Q: What does ML-HSE06 + SOC give for the junction between In₀.₅₆₂₅Ga₀.₄₃₇₅As and Ge (substrate: In₀.₀₆₂₅Al₀.₉₃₇₅As(001)) (remark: this method failed a lab check)?
A: The band offset CBM(second layer) − CBM(first layer) is 0.33 eV.